crystal	symmetry	method	B0 [GPa]
Pt5Ga3	Cmmm	ML-r2SCAN	209
Y₂Ba₂S₅	P2₁/m, No. 11	ML-r2SCAN	53
Sc₃PN₄	P3̄m1, No. 164	ML-r2SCAN	199
Mo₂NiZn₈O₁₅	Cm, No. 8	ML-r2SCAN	117